## BeThN in Cm
ML-r²SCAN results
incompressibility: 136 GPa

## lead scandium tantalate (Pb2ScTaO6) in Fm-3m, interstitial scandium (Sc_i)
ML-r²SCAN with HSE06 band edges results
remark: further charges may be stable
charge-state transition level (0/-1) referenced to the VBM: 3.52 eV

## amorphous Si₂₂.₅Sc₉.₈Al₁.₈Ta₁.₁O₆₄.₉
ML-r²SCAN results
remark: a learned potential made the glass
estimated band gap including tail states: 4.28 eV

## GeSi8As7 in P2/m, temp. 300 K
ML-r²SCAN results
κL (isotopically pure): 26.4 W/mK

## amorphous Si59Ca15Zn14B12 oxide
ML-r²SCAN results
remark: a learned potential made the glass
static dielectric constant: 6.07

## C16H20N4O4 in P-1
ML-r²SCAN+rVV10 results
hole effective mass mp*: 5.7 m₀

## Im-3m Na(110) on I41/amd Mg2NF(001)
ML-r²SCAN+rVV10 results
remark: this method failed a lab check
interface separation energy: 0.43 J m-2

## Hf3O3P2 in Cmcm
ML-r²SCANh results
E_f: -2.72 eV/atom

## amorphous Ge36Te39Se25
ML-r²SCAN+D3 results
remark: a learned potential made the glass
estimated band gap Eg excluding band-tail states: 1.08 eV

## Y7TiAgO13 in P21/m, (010) face, from the bulk band edges
ML-HSE06 results
E_vac − E_VBM: 5.69 eV

## Pm-3m LuMg (100)/Fm-3m LaMg3 (100) interface
ML-r²SCAN+rVV10 results
remark: this method failed a lab check
interface separation energy: 1.96 J m-2

## ThRuC2 in Amm2, Ru migration by the vacancy mechanism, path: the easiest
ML-r²SCAN on a learned potential's paths results
migration barrier Em: 2.26 eV

## Sc3SiSe2 in C2/c, (11-1) face
ML-r²SCAN+rVV10 results
workfunction: 3.35 eV

## digallium tritelluride (Ga2Te3) in I41md
ML-r²SCAN+rVV10 results
hole effective mass mp*: 0.63 m₀

## amorphous Ge43Ga35Ti22 oxide
ML-r²SCAN+rVV10 results
remark: a learned potential made the glass
elastic modulus (E): 77 GPa

## W0.09Sb0.25Te0.39Se0.27 glass
ML-r²SCAN+rVV10 results
remark: a learned potential made the glass
elastic modulus (E): 21.5 GPa